rhombohedral AuNaO$_2$ in R$\bar{3}$m, #166, interstitial Au (Au$_{\mathrm{i}}$) diffusion, ion charge: 1, path: the easiest; ML-HSE06 on a learned potential's paths; activation barrier for hopping 0.74 eV
monoclinic Ca$_3$Ag$_3$Ga (001) surface in C2/m, #12; ML-r2SCAN meta-GGA; work function Φ 3.03 eV
Na(111) with a Cu$_2$SnTe$_3$(101) overlayer; ML-r2SCAN+rVV10 (remark: this method failed a lab check); W$_{sep}$ 1.21 J/m^2
trigonal Hf$_4$In$_2$BP in P$\bar{3}$m1, #164; ML-r2SCAN meta-GGA; bulk modulus K 117 GPa
InSe(0001) (P6$_3$/mmc) on a KNbO$_3$(010) substrate, lattice match 3; ML-r2SCAN+rVV10 with HSE06 band edges; valence band discontinuity ΔE$_v$ (positive if higher in the film) 1.94 eV
rhombohedral La$_2$NiTiO$_6$ in R$\bar{3}$, #148, at 300 K; ML-r2SCAN+U; lattice contribution to thermal conductivity in the isotopically pure limit 2.65 W/m·K
tetragonal ScPd$_6$Pt (100) surface in P4/mmm, #123; ML-r2SCAN meta-GGA; surface energy σ 1.71 J/m^2
VRh/Ga$_2$AsSb(001) Schottky junction; ML-r2SCAN meta-GGA; γ$_{int}$ 0.38 J/m^2